Learned estimates of DFT results for real and hypothetical materials (not simulated directly).

When a-Fe₅₇Na₃₂Zr₁₁ is calculated with ML-r²SCAN (remark: a learned potential made the glass; the modulus is about 15% above a fully relaxed glass's), the Young's modulus (Y) is 43.6 GPa.
When amorphous Co65P25Zr10 is calculated with ML-r²SCAN (remark: a learned potential made the glass; the modulus is about 15% above a fully relaxed glass's), the Young's modulus (Y) is 168 GPa.
We ran ML-r²SCAN+rVV10 on amorphous S18Ge78Te4 (remark: a learned potential made the glass) and found that its Young's modulus (Y) is 64 GPa.
When non-crystalline Sn₂₆Ag₁₇Sb₅₇ is calculated with ML-r²SCAN+rVV10 (remark: a learned potential made the glass), the Young's modulus (Y) is 39.6 GPa.
When non-crystalline 38.9Al₂O₃·30.6SiO₂·30.6ZrO₂ is calculated with ML-r²SCAN+rVV10 (remark: a learned potential made the glass), the Young's modulus (Y) is 124 GPa.
When non-crystalline 48TeO₂·39ZrO₂·13TiO₂ is calculated with ML-r²SCAN+rVV10 (remark: a learned potential made the glass), the Young's modulus (Y) is 69 GPa.
We ran ML-r²SCAN+rVV10 on non-crystalline 57TeO₂·43SnO₂ (remark: a learned potential made the glass) and found that its Young's modulus (Y) is 64 GPa.
We ran ML-r²SCAN on a-Fe₅₅Mo₁₀B₃₅ (remark: a learned potential made the glass; the modulus is about 15% above a fully relaxed glass's) and found that its Young's modulus (Y) is 215 GPa.
We ran ML-r²SCAN+rVV10 on non-crystalline Si₇₆N₂₀H₄ (ρ = 2.475 g/cm³) (remark: a learned potential made the glass) and found that its Young's modulus (Y) is 134 GPa.
When non-crystalline 75.2Al₂O₃·15.2La₂O₃·9.5HfO₂ is calculated with ML-r²SCAN+rVV10 (remark: a learned potential made the glass), the Young's modulus (Y) is 129 GPa.
When non-crystalline 70TiO₂·25Nb₂O₅·5SiO₂ is calculated with ML-r²SCAN+rVV10 (remark: a learned potential made the glass), the Young's modulus (Y) is 95 GPa.
When non-crystalline Ti₂₀As₃₀Te₃₃Se₁₇ is calculated with ML-r²SCAN+rVV10 (remark: a learned potential made the glass), the Young's modulus (Y) is 26.9 GPa.
We ran ML-r²SCAN+rVV10 on non-crystalline 94.2HfO₂·3.7Sc₂O₃·2.1Ta₂O₅ (remark: a learned potential made the glass) and found that its Young's modulus (Y) is 149 GPa.
When amorphous Si71Na19Ir10 oxynitride with 37% N is calculated with ML-r²SCAN+rVV10 (remark: a learned potential made the glass), the Young's modulus (Y) is 104 GPa.
When non-crystalline 50.3ZnO·19.8In₂O₃·29.9SnO₂ is calculated with ML-r²SCAN+rVV10 (remark: a learned potential made the glass), the Young's modulus (Y) is 109 GPa.
When non-crystalline 49SiO₂·30ZrO₂·21HfO₂ is calculated with ML-r²SCAN+rVV10 (remark: a learned potential made the glass), the Young's modulus (Y) is 90 GPa.
When amorphous Zn68Ga27Al5 oxide is calculated with ML-r²SCAN+rVV10 (remark: a learned potential made the glass), the Young's modulus (Y) is 93 GPa.
We ran ML-r²SCAN+rVV10 on non-crystalline 51.5Bi₂O₃·42.4ZrO₂·6.1BaO (remark: a learned potential made the glass) and found that its Young's modulus (Y) is 55 GPa.
When amorphous Si80Mg12Ge8 oxide is calculated with ML-r²SCAN+rVV10 (remark: a learned potential made the glass), the Young's modulus (Y) is 68 GPa.
We ran ML-r²SCAN+rVV10 on amorphous Hf86Ni14 oxide (remark: a learned potential made the glass) and found that its Young's modulus (Y) is 148 GPa.
When amorphous K37Si22Ni21Al20 oxide is calculated with ML-r²SCAN+rVV10 (remark: a learned potential made the glass), the Young's modulus (Y) is 43.1 GPa.
When non-crystalline Sn₁₆Te₈₄ is calculated with ML-r²SCAN+rVV10 (remark: a learned potential made the glass), the Young's modulus (Y) is 21.7 GPa.
When a-Co₅₃Ti₁₉B₉P₁₉ is calculated with ML-r²SCAN (remark: a learned potential made the glass; the modulus is about 15% above a fully relaxed glass's), the Young's modulus (Y) is 180 GPa.
When non-crystalline Zr₂₂Si₆₉H₉ (ρ = 2.435 g/cm³) is calculated with ML-r²SCAN+rVV10 (remark: a learned potential made the glass), the Young's modulus (Y) is 123 GPa.